Formula & Symmetry & Method & Valence-band density-of-states effective mass [m₀] \\
\hline
K2WO3 & P-3 & ML-r2SCAN meta-GGA & 7.2 \\
Fr$_{2}$AuCl$_{7}$ & I4/mmm & ML-r²SCAN+rVV10 & 8.1 \\
La2Pd2O7 & I-4 & ML-r²SCAN+U & 6.7 \\
C$_{4}$H$_{8}$ScF$_{4}$NaO & P2$_{1}$/c & ML-r²SCAN+rVV10 & 14.2 \\
Ba$_{3}$Ca$_{5}$Mn$_{5}$Ti$_{3}$O$_{24}$ & P1 & ML-r²SCAN+U & 4.5 \\
Cs3InO3 & C2/m & ML-r2SCAN meta-GGA & 10.7 \\
RaLaF$_{5}$ & P2$_{1}$ & ML-r2SCAN meta-GGA & 12.1 \\
La2O3 & Ia-3 & ML-r2SCAN meta-GGA & 10.1 \\